None of the values below was calculated or measured; each is a machine-learned estimate of what the named method would yield. Some random noise has been added.

This section concerns Mo(110) on V-ended cubic perovskite-type SrVO3(001) with N impurities at 3.4e14 cm⁻² where the two meet (remark: not checked against measurements), whose work of separation (relaxed, with the impurity staying on whichever surface gives the lower energy) in ML-predicted r2SCAN is 1.8 J/m2.
If ML-predicted HSE06 is used for the Si_S substitutional defect and Bi at a site normally held by S side by side in ZnS (F-43m), the resulting pair dissociation energy (energy needed to split the neutral pair into isolated neutral defects) is about 1.3 eV.
For reference, the ML-predicted r2SCAN segregation energy (final minus initial energy as the dopant leaves the semiconductor interior for the best interface site) for a single Ge atom replacing Si at the IrO2 (rutile type)/Si(001) interface (remark: an idealized interface) is -0.1 eV.
With exchange and correlation described by ML-predicted HSE06, the neutral binding energy (referenced to the two isolated neutral defects, positive if pairing is favoured) for one Ca atom in place of a host Cd atom and an extra Hf atom between lattice sites side by side in CdTe (F-43m) is 0.8 eV.
The short answer is that the ML-predicted HSE06 interstitial trapping energy for an extra Sc atom between lattice sites added to a vacancy whose nearest neighbours include four In in Si (Fd-3m) (remark: all defects neutral) is about 1.06 eV.
The ML-predicted r2SCAN+rVV10 number for the film-substrate work of separation (including relaxation, with the impurity remaining on the surface where it is more stable) of Os(0001)/caesium chloride-type RuSi(110) with 1.2e15 C atoms per square centimetre between film and substrate (remark: this method has passed no lab check, and failed one on pairs that react) is 3.5 J/m².
In this work, the relaxed work of separation (cost per unit area of detaching the film, with the impurity on the more favourable face) for the CoAl(110)/Mo-ended Mo3Si(001) (A15 structure) interface with H at a dose of 4.2e14 cm^-2 (remark: not checked against measurements) at the ML-predicted r2SCAN level is 2.48 J/m².
According to ML-predicted HSE06, the defect-pair binding energy (all species neutral, positive for attraction) for a defect pair in SiGe with Cu on the Ge sublattice next to Mg occupying one Si site equals about 1.2 eV.
For F at an interstitial site immediately neighbouring the Cd_Ge substitutional defect in germanium, the pair dissociation energy (energy needed to split the neutral pair into isolated neutral defects) expected from ML-predicted HSE06 is 0.9 eV.
In the case of one Te atom in place of a host Ge atom at the interface of Ge(001) with an overlayer of YCu2 (remark: an idealized interface), the bulk-to-interface segregation energy from ML-predicted r2SCAN is -2.8 eV.
ML-predicted r2SCAN+rVV10 puts the relaxed separation work for a film of Cd(0001) on HfO2(001) (tetragonal zirconia structure) with a sheet density of 6.7e14 B atoms per cm² at the interface (remark: this method failed a lab check: a work of adhesion's change between two substrates) at about 0.4 J/m2.
